# Properties predicted by machine learning for possibly hypothetical materials

compound, space group, theory, atomic volume [Å^3/atom]
scheelite-type rubidium perrhenate, -, ML-PBE0, 20
CLaSY, R3m, ML-r2SCAN, 21
CoHfN2, P3m1, ML-r2SCAN, 11
Ge2SiW, I-42d, ML-r2SCAN, 17